Cd₂GeP₄ (Pnma), substitutional O on the P site (O_{P}) by ML-r2SCAN with HSE06 band edges (remark: further charges may be stable) → transition level above valence band (0/-1) 0.76 eV
tetragonal CuGaS₂(101) deposited on cubic BP(110) by ML-r2SCAN+rVV10 with HSE06 band edges → valence offset (film less substrate) -0.34 eV
Ti3V2Hf (P4/mmm) by ML-r2SCAN meta-GGA → predicted band gap 0.00 eV
ScY₃K₄S₈ (P1̄) by ML-HSE06 hybrid DFT → predicted band gap 3.21 eV